Crystal; Theory; Specific interfacial energy [J m⁻²]
ScPd2Ga on Ge(110); ML-DFT-r2SCAN; 0.5
PdCu on AlN(0001); ML-DFT-r2SCAN; 2.0
TiRe deposited on Ga2AsSb (001); ML-DFT-r2SCAN; 0.4
Tb deposited on Ga2AsP (110); ML-DFT-r2SCAN; -3.3
PdCoO2 deposited on BAs (110); ML-DFT-r2SCAN; -1.4
Pt3In deposited on GaAs (110); ML-DFT-r2SCAN; 0.3
IrSn on AlP(110); ML-DFT-r2SCAN; 0.8
Nb3Rh on ZnO(0001); ML-DFT-r2SCAN; -1.4
PtTe2 deposited on AlN (000-1); ML-DFT-r2SCAN; 1.9
Os deposited on Cd2SeTe (001); ML-DFT-r2SCAN; 2.0
Au5Sn deposited on CdSe (0001); ML-DFT-r2SCAN; 0.2
LuSi deposited on AlN (000-1); ML-DFT-r2SCAN; 1.9
Ti3AlC2 deposited on GaAs (001); ML-DFT-r2SCAN; -0.8
Nb deposited on BeTe (001); ML-DFT-r2SCAN; 0.7
TiAl2 deposited on Si (001); ML-DFT-r2SCAN; 1.0
Fe deposited on SiGe (001); ML-DFT-r2SCAN; 3.5
PtSi deposited on GaN (10-10); ML-DFT-r2SCAN; 1.0
Ti3AlC2 deposited on ZnO (0001); ML-DFT-r2SCAN; -4.8
α-FeSi2 deposited on 3C-SiC (110); ML-DFT-r2SCAN; 2.4
Ti deposited on Ga2AsSb (001); ML-DFT-r2SCAN; -0.8
Mo3Ga deposited on c-BN (001); ML-DFT-r2SCAN; 4.3
HfGe2 deposited on CdTe (001); ML-DFT-r2SCAN; 0.3
NbAu2 deposited on c-BN (110); ML-DFT-r2SCAN; 3.7
Nb3Se4 on Si(110), with segregated Ca; ML-DFT-r2SCAN; 0.5
LaPd5 deposited on InGaP2 (110); ML-DFT-r2SCAN; -0.4
Pd2Ge deposited on c-BN (001); ML-DFT-r2SCAN; 5.1
CuZn deposited on GaN (0001); ML-DFT-r2SCAN; 1.4
VZn3 on H-terminated diamond(111); ML-DFT-r2SCAN; 0.2
WIr on InAlAs2(001); ML-DFT-r2SCAN; 1.3
PtBi deposited on AlN (000-1); ML-DFT-r2SCAN; 2.0
Li deposited on AlGaN2 (0001); ML-DFT-r2SCAN; 0.1
LaS deposited on ZnSe (001); ML-DFT-r2SCAN; -0.5